Task: estimate the ML-r2SCAN result for Ir1 Mg1 S3 [R-3] (remark: without LO-TO splitting).
Answer: top zone-centre optical mode 396 cm-1

Task: estimate the ML model of a dielectric-dependent hybrid + spin-orbit coupling result for β-Ga1.75Al0.25O3/β-Ga2O3, coherently strained to (010)-oriented β-Al1.25In0.25Ga0.5O3 (remark: this method failed a lab check).
Answer: conduction-band offset (β-Ga2O3 minus β-Al0.25Ga1.75O3) -0.25 eV

Q: What does ML-r2SCAN give for amorphous In2O3–MgO (51.5 mol% In2O3, 48.5 mol% MgO) (remark: a learned potential made the glass)?
A: The static dielectric constant is 14.3.

Q: What does ML-r2SCAN+rVV10 give for the BeTe (110)/XeF3 (10-1) interface (remark: this method failed a lab check)?
A: The ideal work of separation (W_sep) is 2.42 J/m^2.